Estimated by a model fitted to DFT

2H-AlN, titanium dopant on an aluminum site next to a chromium interstitial defect by surrogate HSE (remark: shallow levels aren't counted) => transition level above valence band (+4/+3) 0.03 eV
2H-MoS2 [P63/mmc], Lu on Mo's site next to Ni on Mo's site by ML-predicted HSE (remark: shallow levels aren't counted) => transition level above valence band (-2/-3) 1.42 eV
α-SnO [#129], iron dopant on a tin site next to a tantalum dopant on a tin site by ML-HSE (remark: shallow levels aren't counted) => transition level above valence band (+2/+1) 0.13 eV
cassiterite (SnO₂), indium dopant on a tin site next to a silicon dopant on a tin site by ML-HSE (remark: shallow levels aren't counted) => transition level above valence band (+1/0) 0.4 eV
bixbyite In₂O₃ [#206], sulfur dopant on an oxygen site next to a sodium interstitial defect by estimated HSE (remark: shallow levels aren't counted) => transition level above valence band (+3/+1) 1.24 eV
alpha-Ge, nitrogen at a substitutional site next to a chromium interstitial defect by estimated HSE (remark: shallow levels aren't counted) => transition level above valence band (+1/0) 0.37 eV
cubic CdTe, fluorine dopant on a tellurium site next to a molybdenum dopant on a cadmium site by ML-estimated HSE (remark: shallow levels aren't counted) => transition level above valence band (+2/+1) 0.36 eV
sapphire (Al₂O₃), beryllium dopant on an aluminum site next to an aluminum vacancy by ML-HSE (remark: shallow levels aren't counted) => transition level above valence band (+1/0) 1.11 eV
hexagonal BN, magnesium dopant on a boron site next to a copper interstitial defect by surrogate HSE (remark: shallow levels aren't counted) => transition level above valence band (0/-2) 5.34 eV
α-quartz SiO₂ [#154], cadmium dopant on a silicon site next to an oxygen vacancy by surrogate HSE (remark: shallow levels aren't counted) => transition level above valence band (-1/-2) 5.13 eV
hexagonal La2O3 [P-3m1], F on O's site next to K on La's site by ML-predicted HSE (remark: shallow levels aren't counted) => transition level above valence band (+1/-1) 0.99 eV
HfO2 [Pca21], Te on O's site next to interstitial Hf by ML-HSE (remark: shallow levels aren't counted) => transition level above valence band (+6/+4) 1.22 eV